Surrogate-model predictions

ScAlN2 (100) [Pmc2_1] [wurtzite (11-20)]/MgO (100) [Fm-3m] interface | estimated r2SCAN+rVV10 | separation work 0.8 J m⁻²
Ti2AlC (0001) [P6_3/mmc]/KNdTe2 (10-11) [R-3m] interface | estimated r2SCAN+rVV10 (remark: this method failed a lab check: work of separation) | separation work 1.3 J m⁻²
NbIr (110) [P4/mmm]/HoMg (100) [Pm-3m] interface | estimated r2SCAN+rVV10 | separation work 3.5 J m⁻²
P6/mmm NbB2(10-11) on Cmc21 MoP2(010) | estimated r2SCAN+rVV10 | separation work 1.6 J m⁻²
Pd (110) [Fm-3m]/Cr3C2 (100) [Pnma] interface | estimated r2SCAN+rVV10 | separation work 4.7 J m⁻²
PbTi3O7 (001) [P2_1/m]/Cs2TeCl6 (111) [Fm-3m] interface | estimated r2SCAN+rVV10 | separation work 0.5 J m⁻²
Ni3Ge (100) [Pm-3m]/V (110) [Im-3m] interface | estimated r2SCAN+rVV10 | separation work 6.2 J m⁻²
SrPd5 (0001) [P6/mmm]/MoO2 (010) [P2_1/c] interface | estimated r2SCAN+rVV10 | separation work 1.8 J m⁻²
Ni3C (11-23) [R-3c]/Hf2Te (100) [C2/m] interface | estimated r2SCAN+rVV10 | separation work 2.8 J m⁻²
WP2 (021) [Cmc2_1]/HfH2 (112) [I4/mmm] interface | estimated r2SCAN+rVV10 | separation work 2.7 J m⁻²
Th (100) [Fm-3m]/CuInSe2 (110) [I-42d] interface | estimated r2SCAN+rVV10 (remark: this method failed a lab check: work of separation) | separation work 2.2 J m⁻²
R-3m Al4C3(0001) on Fm-3m CaF2(111) | estimated r2SCAN+rVV10 | separation work 0.4 J m⁻²